| Crystal | Space group | Functional | Static k value |
|---|---|---|---|
| La2Nd2Ti3O12 | Cmcm | ML-r2SCAN | 94 |
| CsH2AsO4 | Fdd2 | ML-r2SCAN | 5.98 |
| MgZrPt2Sb2 (magnesium zirconium platinum antimonide) | #122 | ML-r2SCAN | 22.4 |
| Zn3Mo2Pb2O10 (zinc molybdenum lead oxide) | #156 | ML-PBEsol+U | 32.0 |
| Pb2MgO5 (lead magnesium oxide) | #63 | ML-r2SCAN+U, with HSE06's ε∞ | 13.1 |
| Sr2LaSbO6 | P21/c | ML-r2SCAN | 18.9 |
| ZnFeO5As | #62 | ML-r2SCAN+U and HSE06 | 12.1 |
| Sr2YNbO6 | Pn-3 | ML-r2SCAN and HSE06 | 38.5 |